Q: What does ML-r2SCAN, without spin-orbit coupling, over all directions give for sodium selenide in No. 225?
A: The effective mass of electrons is 0.252 mₑ.

Q: What does ML-r²SCAN give for Sb and Si on each other's sites in GaSiSb in P4/nmm (charge: 0)?
A: The E_f (close antisite pair) is 0.49 eV.

Q: What does ML-r2SCAN+rVV10 with HSE06 band edges give for Sn_Sb in YSbSe3 in No. 11 (remark: further charges may be stable)?
A: The (0/−) defect level above the top of the valence band is 0.29 eV.

Q: What does ML-r²SCAN give for Ba2Au3Sn4O8 in No. 191?
A: The E_form is -1.57 eV per atom.

Task: estimate the ML model of a dielectric-dependent hybrid + SOC result for the LaGa0.75Lu0.25O3/Sr0.5Pb0.5TiO3 heterojunction, (001) orientation, at the in-plane lattice constant of KNb0.5Sb0.5O3 (remark: this method failed a lab check).
Answer: conduction band offset (second layer relative to the first layer) -2.69 eV

Task: estimate the ML-HSE06 result for V_Te in Ca3TeS2 in No. 164 (remark: further charges may be stable).
Answer: (+/0) defect level above the top of the valence band 1.78 eV

Task: estimate the ML-r²SCAN result for a CuNaTeS3(10-1) slab in No. 11 (from the bulk band edges).
Answer: valence band maximum below the vacuum level 4.33 eV

Q: What does ML-r²SCAN give for Ag and Pt on each other's sites in Ag2PtSe2 in Immm (charge: 0)?
A: The E_f (close antisite pair) is 0.68 eV.

Q: What does ML-r²SCAN give for Sr2IrSi in No. 38?
A: The predicted band-gap energy is 0.00 eV.

Q: What does ML-PBEsol give for LaNi3In4 in No. 123?
A: The predicted band-gap energy is 0.00 eV.

Task: estimate the ML-r2SCAN+rVV10 result for glassy Si0.333C0.667:H (37 at.% H, density 2.361 g/cm³) (remark: a learned potential made the glass).
Answer: Young modulus 185 GPa

Q: What does ML-r2SCAN+U give for Sr2CaLaMg2Ni2O12 in No. 3?
A: The predicted band-gap energy is 0.09 eV.

Q: What does ML-r2SCAN and r2SCAN+rVV10 give for NaY(BH4)4 in P-42m?
A: The electronic contribution to the dielectric constant is 2.40.

Task: estimate the ML-r2SCAN+rVV10 with HSE06 band edges result for a film of cubic LaN(100) on monoclinic Zn3Mo2O9(10-2), coincidence cell 2.
Answer: valence band offset (film relative to the substrate) 2.99 eV

Q: What does ML-r²SCAN give for CdCo2Se4 in Fd-3m?
A: The low-frequency dielectric constant is 15.4.

Task: estimate the ML model of a learned potential result for glassy Si27.5Y7.5Sc2.6O46.1N16.2.
Answer: mass density ρm 3.19 g/cc

Q: What does ML-r²SCAN give for Nb11WB12 in No. 6?
A: The predicted band-gap energy is 0.00 eV.

Task: estimate the ML-r2SCAN+U result for Na2Ni3Sn3O10 in No. 15.
Answer: bulk modulus B0 112 GPa

Task: estimate the ML-r²SCAN result for a NiPtIn2(111) slab in No. 225.
Answer: work function φ 4.43 eV

Task: estimate the ML-r²SCAN result for Tb2Co2Ge in No. 15.
Answer: E_form -0.40 eV per atom

Q: What does an ML model of the study of a defect (r2SCAN, against HSE06's band edges) give for interstitial H in Gd2O2(O2) in C2/m (remark: further charges may be stable)?
A: The E_f(defect) at EF = (EV + EC)/2 for the most favorable chemical potentials is 0.81 eV.

Task: estimate the ML-r²SCAN result for PtSi5 in P-3m1.
Answer: predicted band-gap energy 0.00 eV

Q: What does an ML model of a learned potential give for glassy Si18.5Sr16.9Ta3.1O61.5?
A: The mass density ρm is 3.89 g/cc.

Q: What does ML-r2SCAN+rVV10 give for the Au(100)–ML ZrS2 interface?
A: The energy per unit area to separate the interface into unrelaxed slabs is 0.73 J/m2.